AlGaP (18.75% Al)/Al0.0625Ga0.9375As0.75P0.25 heterostructure grown on GaAs(001)
functional: ML-HSE06 with spin–orbit coupling
remark: this method failed a lab check
conduction band offset ΔE_c (positive if lower in Al0.1875Ga0.8125P): 0.18 eV

Zn3GeSb2As6 [P-3]
functional: ML-r2SCAN
E_f: -0.10 eV per atom